Surrogate-model predictions

[ML-HSE06] 2H-MoS2 (P63/mmc), Li_Mo-Na_Mo complex: binding energy (attraction positive) for Li_Mo(-1) + Na_Mo(-1) → Li_Mo–Na_Mo(-2) = 1.57 eV
[estimated HSE06] monoclinic HfO2 (P21/c), Lu replacing a Hf atom paired with a vacancy on the Hf site: binding energy in the neutral charge state = 0.87 eV